Machine-learning estimates, not calculations

- zinc telluride, (Al_Zn + Li_i) complex: surrogate HSE06 (remark: shallow levels aren't counted) transition level above valence band (+2/0) 2.17 eV
- diamond cubic Si (Fd-3m), interstitial Be next to interstitial F: ML-predicted HSE06 (remark: shallow levels aren't counted) transition level below conduction band (+1/-1) 0.1 eV
- alpha-quartz silica, (Ga_Si + Y_Si) complex: surrogate HSE06 binding energy (positive if they attract) (Ga_Si(-1) + Y_Si(0) → Ga_Si–Y_Si(-1)) 0.61 eV
- monoclinic ZrO2 (P21/c), Al on Zr's site next to interstitial Mn: surrogate HSE06 (remark: shallow levels aren't counted) transition level above valence band (+3/+2) 1.59 eV
- alpha-calcium fluoride, (P_Ca + H_i) complex: ML-estimated HSE06 binding energy (positive if they attract) (P_Ca(-1) + H_i(-1) → P_Ca–H_i(-2)) 2.13 eV
- Sc2O3 (Ia-3), Be migration by the interstitial mechanism, bixbyite, charge +2: ML-predicted r²SCAN migration barrier 1.81 eV
- ordered ferroelectric Hf0.5Zr0.5O2 (Pc), silver hopping between interstitial positions, q = 0: surrogate r²SCAN migration barrier 1.21 eV
- HfO2 (Pca21), Mo on Hf's site next to Ta on Hf's site: ML-estimated HSE06 (remark: shallow levels aren't counted) transition level above valence band (-5/-7) 5.78 eV